| Formula | Space group | Theory | Electron effective mass [m_e] |
|---|---|---|---|
| ScAs3S6 | P63 | ML-r²SCAN+rVV10 | 0.8 |